Estimated by a model fitted to DFT

ML-estimated r2SCAN+rVV10 gives P-6m2 TaN(10-10) on Im-3m Nb(111) a separation work of 3.15 J/m².
ML-estimated r2SCAN+rVV10 predicts that Cmcm CaAg(010) on I41md TaP(001) has a separation work of 2.25 J/m².
ML-estimated r2SCAN+rVV10 gives a Pd₃Sn(111)/InF₃(112̄0) stack (remark: this method failed a lab check: work of separation) a separation work of 0.59 J/m².
ML-estimated r2SCAN+rVV10 predicts that a TiAlN₂(110) [rock salt (100)]/LaMg₂(110) stack has a separation work of 1.37 J/m².
ML-estimated r2SCAN+rVV10 predicts that an Y₄C₅(110)/PbTe(110) stack (remark: this method failed a lab check: work of separation) has a separation work of 1.02 J/m².
ML-estimated r2SCAN+rVV10 predicts that P63mc MoN(10-10) on F-43m NiMnSb(110) has a separation work of 2.5 J/m².
ML-estimated r2SCAN+rVV10 predicts that a FeNi(001)/MgCu₂(100) stack has a separation work of 2.99 J/m².
ML-estimated r2SCAN+rVV10 predicts that a Mg₂Sn(110)/Ag₂BaSnS₄(001) stack has a separation work of 0.94 J/m².
ML-estimated r2SCAN+rVV10 gives a LaMg₃(111)/Ca₂V₂O₇(100) stack (remark: this method failed a lab check: work of separation) a separation work of 1.73 J/m².
ML-estimated r2SCAN+rVV10 gives a fcc Co(110)/Na₂Te(111) stack (remark: this method failed a lab check: work of separation) a separation work of 0.87 J/m².
ML-estimated r2SCAN+rVV10 gives a Ni₂Ge(100)/PdSi(011) stack a separation work of 2.54 J/m².
ML-estimated r2SCAN+rVV10 predicts that Fm-3m Al(110) on P42/mnm TiO2(100) (remark: this method failed a lab check: work of separation) has a separation work of 1.16 J/m².
ML-estimated r2SCAN+rVV10 predicts that P63/mmc Hf(10-11) on P-43m Cu3NbS4(110) (remark: this method failed a lab check: work of separation) has a separation work of 2.49 J/m².
ML-estimated r2SCAN+rVV10 gives I-42m Cu2CdSnS4(001) on P42/mnm MgH2(101) a separation work of 0.52 J/m².
ML-estimated r2SCAN+rVV10 predicts that a Be(0001)/RhSi(111) stack has a separation work of 3.58 J/m².
ML-estimated r2SCAN+rVV10 gives Ag(111) bonded to Y-terminated YB₂(112̄1) (remark: this method has passed no lab check, and failed one on pairs that react) an ideal work of separation (W_sep) of 1.65 J/m².
ML-estimated r2SCAN+rVV10 predicts that R-3m PtCoO2(0001) on I4/mmm Pt2Si(100) has a separation work of 4.75 J/m².
ML-estimated r2SCAN+rVV10 gives Li(110) bonded to Ni₂Si(101) (remark: this method has passed no lab check, and failed one on pairs that react) an ideal work of separation (W_sep) of 2.56 J/m².
ML-estimated r2SCAN+rVV10 predicts that P42/mnm RuO2(100) on Pm-3m CuAu3(100) has a separation work of 1.65 J/m².
ML-estimated r2SCAN+rVV10 gives a CuInSe₂(101)/ScNiBi(110) stack a separation work of 1.39 J/m².
ML-estimated r2SCAN+rVV10 gives a KAlF₄(001)/hexagonal GaN(101̄0) stack a separation work of 0.36 J/m².
ML-estimated r2SCAN+rVV10 predicts that a Mo(100)/bcc W(111) stack has a separation work of 5.7 J/m².
ML-estimated r2SCAN+rVV10 predicts that a Pb(110)/K₃AuO(110) stack (remark: this method failed a lab check: work of separation) has a separation work of 0.62 J/m².
ML-estimated r2SCAN+rVV10 gives Im-3m W(110) on Pnma ScAlO3(110) (remark: this method failed a lab check: work of separation) a separation work of 1.74 J/m².
ML-estimated r2SCAN+rVV10 predicts that a Ba₂PCl(101̄4)/Mg₂SiO₄(100) stack has a separation work of 1.25 J/m².
ML-estimated r2SCAN+rVV10 gives Rh(001) bonded to B-terminated AlB₂(0001) (remark: this method has passed no lab check, and failed one on pairs that react) an ideal work of separation (W_sep) of 4.61 J/m².
ML-estimated r2SCAN+rVV10 predicts that a TbAs(100)/Cu₂GeTe₃(121) stack has a separation work of 0.64 J/m².
ML-estimated r2SCAN+rVV10 predicts that a Co₂AlSi₂(0001)/CuSe₂(010) stack has a separation work of 1.13 J/m².
ML-estimated r2SCAN+rVV10 gives P21/m TaSe3(10-2) on Pm-3m LaPb3(110) a separation work of 1.27 J/m².
ML-estimated r2SCAN+rVV10 gives Ru(0001) on Ti5Si3(10−10) (Mn5Si3 structure) (remark: this method has passed no lab check, and failed one on pairs that react) an ideal work of separation (W_sep) of 5.51 J/m².
ML-estimated r2SCAN+rVV10 gives a NbSe₂(0001)/cubic CuI(110) stack (remark: this method failed a lab check: work of separation) a separation work of 0.41 J/m².
ML-estimated r2SCAN+rVV10 gives an Y₂C₃(100)/OsP₂(101) stack (remark: this method failed a lab check: work of separation) a separation work of 2.64 J/m².